# Values estimated by a neural network for real and hypothetical materials (not simulated directly)

Si0.9375Sn0.0625/Si0.375Ge0.625 on Si0.4375Ge0.5625(001)
functional: ML-HSE06+SOC
remark: this method failed a lab check
barrier height for holes going from Si₀.₉₃₇₅Sn₀.₀₆₂₅ to Si₀.₃₇₅Ge₀.₆₂₅: -0.29 eV